Estimated by a model fitted to DFT

| Crystal | Theory | Remark | Work of separation [J/m2] |
|---|---|---|---|
| SnO (001) grown on SrCuAs (10-10) | ML-predicted r²SCAN+rVV10 | - | 0.6 |
| PrH2 (110) grown on ZrTe3 (10-1) | ML-predicted r²SCAN+rVV10 | - | 1.64 |
| Pm-3m VIr3(110) on P21/c La2Si2O7(011) | ML-predicted r²SCAN+rVV10 | this method failed a lab check: work of separation | 1.62 |
| GdAlO3 (001) grown on t-ZrO2 (100) | ML-predicted r²SCAN+rVV10 | - | 2.29 |